Surrogate-model predictions (not first-principles results).

With ML-r2SCAN with hybrid band edges, we obtain for amorphous Sc0.6Lu0.4O1.5 on monolayer WSe2 (remark: a learned potential made the glass; this method failed a lab check) a conduction band offset of Sc0.6Lu0.4O1.5 with respect to WSe2 of 2.34 eV.